These calculated values have been blurred a little, so none is exact.

System: F on O's site next to interstitial H in InGaZnO4 (P2/m, an ordered alloy) (remark: at or just beyond a band edge in HSE06); functional: approximate HSE06 hybrid DFT; trap depth E_c − E_t (2+/0): -0.3 eV.
The approximate r2SCAN meta-GGA value of the energy of the highest-lying transition state in which the impurity atom moves for Fe migration by the vacancy mechanism in GaSb (F-43m, zinc-blende, on Ga's site, paired with a vacancy of Ga, charge -3, unpaired electrons: 5) is 0.81 eV.
Estimated E_b (P_Si′′′ + P_Si′′′ ⇌ (P_Si-P_Si)′′′′′′, energy cost of separating the pair) for P_Si–P_Si in hafnium silicate (I41/amd) (remark: some electrons of P_Si–P_Si(-6) may be the host's own; P_Si–P_Si(-6) may not be converged; the host may rearrange around P_Si–P_Si(-6); some electrons of P_Si(-3) may be the host's own) (approximate PBE0): about -0.8 eV.
Note on In on Si's site next to interstitial C in diamond cubic Si (Fd-3m): E_b (In_Si′ + C_i^× ⇌ (In_Si-C_i)′, energy cost of separating the pair) with approximate r2SCAN meta-GGA is 0.48 eV.
With the approximate r2SCAN+rVV10 with HSE06 band edges functional, the p-SBH for a PdTe2 contact to WSSe monolayer (Se side down) (remark: this method failed a lab check: a barrier's change between two contacts, against spectra) works out to 0.59 eV.
In approximate r2SCAN+rVV10 with HSE06 band edges, the conduction band offset ΔE_c (positive if lower in the bottom layer) associated with GaTe on ZrSe3 is 0.62 eV.
Using approximate r2SCAN meta-GGA, we find that the minimum segregation energy for Tl dissolved in Co (hcp) at 400 K is about -0.74 eV.
For Cd-vacancy-assisted migration of Cd-site Cu in cadmium telluride (q=-3) (remark: The guest and the vacancy have formal charges of one sign, so they may repel, and be kept together only by the definition), approximate HSE06 hybrid DFT gives the energy of the highest-lying transition state in which the impurity atom moves as about 0.47 eV.
For Sc_Hf–V_O in ordered Hf0.5Zr0.5O2 (Pc, ordered alloy structure), the approximate r2SCAN meta-GGA E_b (Sc_Hf^× + V_O^•• ⇌ (Sc_Hf-V_O)^••, energy cost of separating the pair) is about 0.69 eV.
Question: For PtSSe on WTeS (remark: this method failed a lab check: barrier for holes), what is the valence band offset ΔE_v (positive if lower in the top layer) in approximate r2SCAN+rVV10 with HSE06 band edges? Answer: about 0.2 eV.
